Estimated by a model fitted to DFT

| compound | space group | system | theory | result |
|---|---|---|---|---|
| SiC | P63mc | In migration by the interstitial mechanism, 4H, charge +1 | estimated HSE06 | migration enthalpy 2.25 eV |
| Ga2O3 | C2/m | +2 state of interstitially diffusing Ta, β-phase | ML-estimated r2SCAN | migration barrier 1.51 eV |
| bulk 2H-MoS2 | - | +4 state of interstitial Ru atoms | ML-predicted r2SCAN | migration energy 1.46 eV |
| zinc-blende BAs | - | Ta(i)^+2 | ML-estimated r2SCAN | diffusion barrier 2.64 eV |